# ML estimates for known or invented materials (not first-principles results)

Task: estimate the ML-DFT-r2SCAN result for As3Pd8(20-5) surface (#12).
Answer: surface formation energy 1.1 J m⁻²